Output of a DFT surrogate for real and hypothetical materials (not first-principles results)

formula, symmetry, functional, ΔHf [eV atom⁻¹]
Y2Ni2O5, Pbam, ML-r²SCAN+U, -2.6
Co₁₅GeBe₁₆, "Cm, #8", ML-DFT (r2SCAN), -0.2
Sn₄Au₄Ca₃, "Immm, #71", ML-DFT (r2SCAN), -0.6
Ni₃MgCa₄Si₈O₂₄, "C2, #5", ML-r²SCAN+U, -3.0
Ba2NiNbCo6, R-3m, ML-DFT (r2SCAN), 0.2
V64SeGa31C32, P-6m2, ML-DFT (PBEsol), -0.5
Ti₂CaO₅, "P2₁, #4", ML-DFT (r2SCAN), -3.4
Sc4BeCo4B5, P6/mmm, ML-DFT (r2SCAN), -0.5